Estimates for ideal, clean interfaces

Q: What does surrogate r2SCAN+rVV10 give for tetragonal ZnSnAs2(110) with a cubic YAg(100) overlayer (remark: this method failed a lab check: work of separation)?
A: The work of separation (WoS) is 2.64 J m-2.